Machine-learning estimates for known or invented materials:

ML-r2SCAN predicts that AlN (000-1) contacted by Sm has an interfacial energy per unit area (γ_int) of 0.5 J m⁻².
ML-r2SCAN predicts that c-BN (110) contacted by Pt7Cu has an interfacial energy per unit area (γ_int) of 3.7 J m⁻².
ML-r2SCAN predicts that AlP (001) contacted by NbB has an interfacial energy per unit area (γ_int) of 1.7 J m⁻².
ML-r2SCAN gives InGaAs2 (110) contacted by ScZn12 an interfacial energy per unit area (γ_int) of 0.6 J m⁻².
ML-r2SCAN predicts that c-BN (110) contacted by VZn3 has an interfacial energy per unit area (γ_int) of 3.5 J m⁻².
ML-r2SCAN gives O-terminated diamond (100) contacted by CaMg2 an interfacial energy per unit area (γ_int) of -5.2 J m⁻².
ML-r2SCAN predicts that Cd2SeTe (110) contacted by TaNi2 has an interfacial energy per unit area (γ_int) of 1.2 J m⁻².
ML-r2SCAN gives CrB on CdSe(10-10) an interfacial energy per unit area (γ_int) of 2.2 J m⁻².
ML-r2SCAN gives InGaP2 (001) contacted by Ti2Cu3 an interfacial energy per unit area (γ_int) of -0.8 J m⁻².
ML-r2SCAN gives Y2In on GaAs(001) an interfacial energy per unit area (γ_int) of -1.8 J m⁻².
ML-r2SCAN gives AlGaN2 (000-1) contacted by RhPb2 an interfacial energy per unit area (γ_int) of 2.0 J m⁻².
ML-r2SCAN predicts that β-Ga2O3 (-201) contacted by ZrMo2 has an interfacial energy per unit area (γ_int) of -2.9 J m⁻².
ML-r2SCAN predicts that Si (110) contacted by RuO2, with segregated Au has an interfacial energy per unit area (γ_int) of -4.7 J m⁻².
ML-r2SCAN gives diamond (111) contacted by TaIr an interfacial energy per unit area (γ_int) of 3.6 J m⁻².
ML-r2SCAN gives ScIn3 on BP(001) an interfacial energy per unit area (γ_int) of 0.8 J m⁻².
ML-r2SCAN predicts that Si (111) contacted by Hf3Rh5 has an interfacial energy per unit area (γ_int) of 0.0 J m⁻².
ML-r2SCAN predicts that RhGa on Si(110) has an interfacial energy per unit area (γ_int) of 0.2 J m⁻².
ML-r2SCAN predicts that GaP (100) contacted by Co has an interfacial energy per unit area (γ_int) of 1.5 J m⁻².
ML-r2SCAN predicts that Ti3Au on β-Ga2O3(100) has an interfacial energy per unit area (γ_int) of -3.3 J m⁻².
ML-r2SCAN predicts that diamond (110) contacted by ScPd3 has an interfacial energy per unit area (γ_int) of 4.3 J m⁻².
ML-r2SCAN predicts that Lu3Si5 on GaAs(001) has an interfacial energy per unit area (γ_int) of 0.1 J m⁻².
ML-r2SCAN gives Gd on diamond(111) an interfacial energy per unit area (γ_int) of 1.8 J m⁻².
ML-r2SCAN predicts that AlP (110) contacted by Al has an interfacial energy per unit area (γ_int) of 1.0 J m⁻².
ML-r2SCAN gives GaN (10-10) contacted by ScIn3 an interfacial energy per unit area (γ_int) of 0.3 J m⁻².